Neural-network predictions for real and hypothetical materials (not first-principles results).

compound & space group & case & theory & remark & result \\
\hline
amorphous Co74B26 oxide & - & - & ML-r2SCAN+rVV10 & a learned potential made the glass & formation energy -1.8 eV/atom \\
amorphous Te$_{0.77}$S$_{0.19}$Sb$_{0.04}$ & - & - & ML-DFT-HSE06 & a learned potential made the glass & predicted gap without tail states 1.2 eV \\
Ba2 Cu3 Nb1 S6(100) & C2/c, no. 15 & from the bulk band edges & ML-DFT-HSE06 & - & ionization potential 4.8 eV \\
junction between In$_{0.625}$Al$_{0.125}$Ga$_{0.25}$P and GaAs$_{1-x}$Sb$_x$ (x = 0.5), strained to InAs (001) & - & - & ML-HSE06 with spin–orbit coupling & this method failed a lab check & electron barrier from the first layer into the second -0.1 eV \\